Values estimated by a neural network for real and hypothetical materials (not simulated directly)

Task: estimate the ML-r²SCAN result for Cu0.62Ta0.28P0.1 metallic glass (remark: a learned potential made the glass).
Answer: formation energy -0.01 eV/atom

Q: What does ML-r2SCAN+rVV10 give for amorphous tin silicon indium gallium oxide (Si/(Sn+Si+In+Ga) = 0.19, In/(Sn+Si+In+Ga) = 0.13, Ga/(Sn+Si+In+Ga) = 0.05) (remark: a learned potential made the glass)?
A: The formation energy is -1.96 eV/atom.

Task: estimate the ML-r2SCAN+rVV10 result for amorphous Nb94Al6 oxide (remark: a learned potential made the glass).
Answer: formation energy -2.85 eV/atom

Q: What does ML-r2SCAN+rVV10 give for amorphous silicon boron aluminum oxynitride (B/(Si+B+Al) = 0.32, Al/(Si+B+Al) = 0.08, N/(N+O) = 0.62) (remark: a learned potential made the glass)?
A: The formation energy is -1.63 eV/atom.

Q: What does ML-r2SCAN+rVV10 give for amorphous zirconium indium oxynitride (In/(Zr+In) = 0.24, N/(N+O) = 0.39) (remark: a learned potential made the glass)?
A: The formation energy is -2.50 eV/atom.

Q: What does ML-r2SCAN+rVV10 give for a-Al0.68Si0.22Y0.1O1.61 (remark: a learned potential made the glass)?
A: The formation energy is -3.22 eV/atom.

Task: estimate the ML-r2SCAN+rVV10 result for a-Ga–H (80 at.% Ga and 20 at.% H, 2.332 g/cm3) (remark: a learned potential made the glass).
Answer: formation energy 0.15 eV/atom

Task: estimate the ML-r2SCAN+rVV10 result for a-Lu0.42Al0.38Hf0.2O1.6 (remark: a learned potential made the glass).
Answer: formation energy -3.57 eV/atom

Q: What does ML-r2SCAN+rVV10 give for amorphous silicon zirconium oxynitride (Zr/(Si+Zr) = 0.09, N/(N+O) = 0.73) (remark: a learned potential made the glass)?
A: The formation energy is -1.57 eV/atom.

Task: estimate the ML-r2SCAN+rVV10 result for amorphous silicon aluminum boron oxynitride (Al/(Si+Al+B) = 0.32, B/(Si+Al+B) = 0.08, N/(N+O) = 0.62) (remark: a learned potential made the glass).
Answer: formation energy -1.78 eV/atom

Task: estimate the ML-r2SCAN+rVV10 result for a-Zr0.51Sn0.3Ge0.19O2 (remark: a learned potential made the glass).
Answer: formation energy -2.69 eV/atom

Q: What does ML-r2SCAN+rVV10 give for a-Bi0.31As0.38Te0.31 (remark: a learned potential made the glass)?
A: The formation energy is 0.00 eV/atom.

Q: What does ML-r2SCAN+rVV10 give for a-Ti0.91B0.09O1.96 (remark: a learned potential made the glass)?
A: The formation energy is -3.21 eV/atom.

Q: What does ML-r2SCAN+rVV10 give for amorphous In83Mg9Ge8 oxide (remark: a learned potential made the glass)?
A: The formation energy is -1.86 eV/atom.

Task: estimate the ML-r2SCAN+rVV10 result for a-B-H-C (41 at.% H and 8 at.% C, balance B, 2.500 g/cm3) (remark: a learned potential made the glass).
Answer: formation energy 0.23 eV/atom

Task: estimate the ML-r²SCAN result for Ni0.74Hf0.15B0.11 metallic glass (remark: a learned potential made the glass).
Answer: formation energy -0.24 eV/atom

Q: What does ML-r2SCAN+rVV10 give for amorphous Si50Ge17Te33 (remark: a learned potential made the glass)?
A: The formation energy is 0.12 eV/atom.

Task: estimate the ML-r2SCAN+rVV10 result for a-Si0.22As0.59Se0.19 (remark: a learned potential made the glass).
Answer: formation energy -0.03 eV/atom

Task: estimate the ML-r2SCAN+rVV10 result for a-Ga0.44P0.56 (2.582 g/cm3) (remark: a learned potential made the glass).
Answer: formation energy -0.21 eV/atom

Task: estimate the ML-r2SCAN+rVV10 result for amorphous silicon barium zirconium oxynitride (Ba/(Si+Ba+Zr) = 0.18, Zr/(Si+Ba+Zr) = 0.14, N/(N+O) = 0.13) (remark: a learned potential made the glass).
Answer: formation energy -2.88 eV/atom

Q: What does ML-r2SCAN+rVV10 give for a-Zr0.35Ti0.34Ta0.31O2.16 (remark: a learned potential made the glass)?
A: The formation energy is -3.33 eV/atom.

Q: What does ML-r2SCAN+rVV10 give for amorphous aluminum hafnium yttrium oxynitride (Hf/(Al+Hf+Y) = 0.16, Y/(Al+Hf+Y) = 0.14, N/(N+O) = 0.44) (remark: a learned potential made the glass)?
A: The formation energy is -2.50 eV/atom.

Task: estimate the ML-r2SCAN+rVV10 result for amorphous Ga25Te58Se17 (remark: a learned potential made the glass).
Answer: formation energy -0.21 eV/atom

Task: estimate the ML-r2SCAN+rVV10 result for amorphous Y71Zr29 oxide (remark: a learned potential made the glass).
Answer: formation energy -3.77 eV/atom